Surrogate-model predictions

surrogate HSE06 gives one O atom in an interstitial position paired with one Ag atom in place of a host Hf atom at nearest-neighbour distance in monoclinic HfO2 a charge-neutral pair binding energy of 1.4 eV.

surrogate HSE06 gives the Cl_i defect and a single Sn atom replacing B on neighbouring sites in h-BN (P63/mmc) a charge-conserving binding energy for Sn_B(+1) + Cl_i(+1) → Sn_B–Cl_i(+2) of -0.87 eV.

ML-predicted HSE06 gives the nearest-neighbour configuration of an interstitial F atom and the C vacancy in cubic diamond (C) a Fermi-level-dependent binding energy at the valence band's top of 5.55 eV.

ML-HSE06 gives Zn on the Sr sublattice with Be substituting for Sr as its nearest neighbour in tetragonal SrTiO3 (I4/mcm) a binding energy when E_F lies at mid-gap of 0.16 eV.

ML-estimated HSE06 gives interstitial Ni next to interstitial O in monoclinic ZrO2 a Fermi-level-dependent binding energy at the conduction band's bottom of 0.21 eV.

surrogate HSE06 gives the 1NN complex of the Zn_i defect with a single Re atom replacing Zn in wurtzite ZnO a neutral complex dissociation energy of 0.26 eV.

surrogate HSE06 gives a Ni atom at an interstitial site beside a C interstitial in diamond-cubic Ge a pair binding energy at total charge -1 of 0.77 eV.

ML-predicted HSE06 gives S replacing an O atom next to a Si atom occupying a Ti site in anatase TiO2 a binding energy (Fermi level at the host's own trapped hole's level) of 1.01 eV.

estimated HSE06 gives the F_O-Ta_Ge pair in rutile GeO2 a neutral complex dissociation energy of -0.28 eV.

surrogate HSE06 gives B on Ga's site next to interstitial Cu in β-Ga2O3 (C2/m) a binding energy for all-neutral constituents of 0.69 eV.

ML-HSE06 predicts that Cl on the S site next to Na on the Zn site in zinc-blende ZnS has a binding energy in the neutral charge state of 4.24 eV.

surrogate HSE06 gives a single H interstitial adjacent to Ta at a site normally held by Si in hafnon, HfSiO4 a binding energy (positive if they attract) (Ta_Si(0) + H_i(-1) → Ta_Si–H_i(-1)) of 1.12 eV.

ML-predicted HSE06 gives interstitial Cu next to interstitial F in alpha-quartz SiO2 a stabilization energy of the pair in Cu_i(-1) + F_i(-1) → Cu_i–F_i(-2) of -0.33 eV.

ML-HSE06 gives interstitial Cr directly beside substitutional C on the Te site in zinc-blende CdTe a binding energy in the neutral charge state of 2.2 eV.

ML-predicted HSE06 gives a vacancy on the Al sublattice as a nearest neighbour of interstitial Be in w-AlN a binding energy of the neutral pair of 8.42 eV.

estimated HSE06 predicts that a nearest-neighbor pair of N on the O site and Cu at an Y site in bixbyite Y2O3 has a binding energy (Fermi level at mid-gap) of 0.65 eV.